compound & method & remark & work of interfacial separation per unit area [J m-2] \\
\hline
scandium(0001)/B-ended niobium diboride (0001) (aluminium diboride structure) & ML-r2SCAN+rVV10 & this method failed a lab check & 5.65 \\
rhenium(0001)/yttrium oxyfluoride (0001) (rhombohedral oxyfluoride structure) & ML-r2SCAN+rVV10 & this method failed a lab check & 0.56 \\
gold(001)/magnesium titanate (0001) (ilmenite structure) & ML-r2SCAN+rVV10 & this method failed a lab check & 0.77 \\
indium(101)/calcium titanate (001) (orthorhombic perovskite structure) & ML-r2SCAN+rVV10 & this method failed a lab check & 0.60 \\
Au(001) on MoO3(100) (molybdite structure) & ML-r2SCAN+rVV10 & this method failed a lab check & 0.51 \\
CuAu(101)/TiAl-ended Ti3AlC(001) (antiperovskite structure) & ML-r2SCAN+rVV10 & this method failed a lab check & 3.05 \\
molybdenum(110)/BaO-ended barium titanate (001) (cubic perovskite structure) & ML-r2SCAN+rVV10 & this method failed a lab check & 0.81 \\
cobalt(0001)/silicon carbide (110) (zinc blende structure) & ML-r2SCAN+rVV10 & this method failed a lab check & 3.54 \\
indium(101)/MoN-ended molybdenum mononitride (11−20) (δ-MoN structure) & ML-r2SCAN+rVV10 & this method failed a lab check & 2.08 \\
rhodium(111)/dititanium nitride (111) (anti-rutile structure) & ML-r2SCAN+rVV10 & this method failed a lab check & 4.36 \\
Cu(001) on BaF2(111) (fluorite structure) & ML-r2SCAN+rVV10 & this method failed a lab check & 0.51 \\
Cu(001) on Si2N2O(010) (sinoite structure) & ML-r2SCAN+rVV10 & this method failed a lab check & 1.86 \\
cobalt(0001)/titanium disilicide (010) (C49 structure) & ML-r2SCAN+rVV10 & this method failed a lab check & 3.81 \\
rhodium(111)/titanium disilicide (010) (C54 structure) & ML-r2SCAN+rVV10 & this method failed a lab check & 4.85 \\
cadmium(0001)/lithium niobate (11−20) (lithium niobate structure) & ML-r2SCAN+rVV10 & this method failed a lab check & 0.43 \\
Sb(0001) on Ta2B(101) (CuAl2 structure) & ML-r2SCAN+rVV10 & this method failed a lab check & 2.34 \\
yttrium(0001)/lithium aluminate (100) (γ-LiAlO2 structure) & ML-r2SCAN+rVV10 & this method failed a lab check & 1.03 \\
antimony(0001)/zirconia(210) (polar orthorhombic hafnia structure) & ML-r2SCAN+rVV10 & this method failed a lab check & 0.47 \\
CuZn(110)/molybdenum dioxide (010) (tugarinovite structure) & ML-r2SCAN+rVV10 & this method failed a lab check & 0.94 \\
Pd(001) on Ta2C(01−12) (anti-CdI2 structure) & ML-r2SCAN+rVV10 & this method failed a lab check & 4.65 \\
palladium(111)/SrVO3(110) (cubic perovskite structure) & ML-r2SCAN+rVV10 & this method failed a lab check & 1.25 \\
Pt3Sn(111)/C-ended ditungsten carbide (110) (ζ-Fe2N structure) & ML-r2SCAN+rVV10 & this method failed a lab check & 2.92 \\
platinum(111)/Al-ended Ti2AlC(0001) (211 MAX structure) & ML-r2SCAN+rVV10 & this method failed a lab check & 4.85 \\
Pt(001) on SiO2(100) (rutile structure) & ML-r2SCAN+rVV10 & this method failed a lab check & 0.41 \\
yttrium(0001)/N-ended ditantalum nitride (−12−11) (ε-Fe2N structure) & ML-r2SCAN+rVV10 & this method failed a lab check & 3.25 \\
CuZn(110)/silica(100) (rutile structure) & ML-r2SCAN+rVV10 & this method failed a lab check & 0.30 \\
Au(111) on Sn-ended CaSnO3(010) (orthorhombic perovskite structure) & ML-r2SCAN+rVV10 & this method failed a lab check & 1.16 \\
ruthenium(0001)/ditantalum silicide (101) (CuAl2 structure) & ML-r2SCAN+rVV10 & this method failed a lab check & 5.18 \\
gold(111)/Zr-ended zirconium tin carbide (0001) (211 MAX structure) & ML-r2SCAN+rVV10 & this method failed a lab check & 4.19 \\
cobalt aluminide (110)/dinickel boride (112) (CuAl2 structure) & ML-r2SCAN+rVV10 & this method failed a lab check & 4.04 \\
ruthenium(0001)/lanthanum aluminate (11−20) (rhombohedral perovskite structure) & ML-r2SCAN+rVV10 & this method failed a lab check & 1.52 \\
CuAu(101)/zirconium silicate (100) (zircon structure) & ML-r2SCAN+rVV10 & this method failed a lab check & 0.75 \\